Machine-learning estimates, not calculations

crystal, case, theory, energy gain upon W_Hf(+1) + Zr_Hf(0) → W_Hf–Zr_Hf(+1) [eV]
polar orthorhombic HfO2, W replacing a Hf atom paired with Zr at a Hf site, ML-HSE06, 0.03